Machine-learning estimates, not calculations

TlInSe2(110) on SnO2(110); ML-estimated r2SCAN+rVV10; work of separation W_sep: 0.67 J m⁻²
orthorhombic SrZrO3(001) on LiCoO2(10-14); ML-estimated r2SCAN+rVV10; work of separation W_sep: 1.28 J m⁻²
Pt2Si(101) on trigonal La2O3(01-11); ML-estimated r2SCAN+rVV10 (remark: this method failed a lab check: work of separation); work of separation W_sep: 1.1 J m⁻²
Fm-3m La(110) on Fd-3m LaRu2(110); ML-estimated r2SCAN+rVV10; work of separation W_sep: 3.28 J m⁻²
Fd-3m C(110) on Pnma GdAlO3(100); ML-estimated r2SCAN+rVV10; work of separation W_sep: 1.81 J m⁻²
Pa(101) on V5Si3(101); ML-estimated r2SCAN+rVV10; work of separation W_sep: 3.98 J m⁻²
InBr(010) on AgScO2(01-12); ML-estimated r2SCAN+rVV10; work of separation W_sep: 0.56 J m⁻²
PtP2(100) on Ba2MgWO6(100); ML-estimated r2SCAN+rVV10; work of separation W_sep: 1.59 J m⁻²
TbZn(100) on GeS(001); ML-estimated r2SCAN+rVV10 (remark: this method failed a lab check: work of separation); work of separation W_sep: 3.5 J m⁻²
Co2MnAl(111) on NbSe3(10-1); ML-estimated r2SCAN+rVV10; work of separation W_sep: 2.05 J m⁻²
AlInAs2(100) [zincblende (110)] on tetragonal GeO2(110); ML-estimated r2SCAN+rVV10; work of separation W_sep: 0.85 J m⁻²
LaPt2(110) on Ca3WO6(010); ML-estimated r2SCAN+rVV10 (remark: this method failed a lab check: work of separation); work of separation W_sep: 2.21 J m⁻²
cubic GaN(111)B on SrMg2N2(0001); ML-estimated r2SCAN+rVV10; work of separation W_sep: 2.78 J m⁻²
Pmmn CuTe(001) on Fm-3m CeO2(111); ML-estimated r2SCAN+rVV10 (remark: this method failed a lab check: work of separation); work of separation W_sep: 0.34 J m⁻²
PtCoO2(01-12) on TbZn(110); ML-estimated r2SCAN+rVV10; work of separation W_sep: 3.44 J m⁻²
Nb3Au(110) on RbLaO2(10-14); ML-estimated r2SCAN+rVV10 (remark: this method failed a lab check: work of separation); work of separation W_sep: 1.31 J m⁻²
HoTl(100) on RbLaO2(10-14); ML-estimated r2SCAN+rVV10 (remark: this method failed a lab check: work of separation); work of separation W_sep: 1.56 J m⁻²
C2/m Ni3Sn4(001) on R-3m Ba3Nb2O8(01-12); ML-estimated r2SCAN+rVV10 (remark: this method failed a lab check: work of separation); work of separation W_sep: 0.65 J m⁻²
TaRu(110) on Cr3C(010); ML-estimated r2SCAN+rVV10; work of separation W_sep: 5.74 J m⁻²
Li2Se(110) on Si2CN4(100); ML-estimated r2SCAN+rVV10; work of separation W_sep: 0.81 J m⁻²
Cr5B3(001) on TaIr3(100); ML-estimated r2SCAN+rVV10; work of separation W_sep: 6.63 J m⁻²
Ca(001) on a MoC(10−10) (tungsten carbide type) substrate; ML-estimated r2SCAN+rVV10 (remark: this method has passed no lab check, and failed one on pairs that react); work of separation W_sep: 2.77 J m⁻²
AcH2(110) on Au(100); ML-estimated r2SCAN+rVV10; work of separation W_sep: 2.01 J m⁻²
NiB(110) on Ni2In3(0001); ML-estimated r2SCAN+rVV10; work of separation W_sep: 2.81 J m⁻²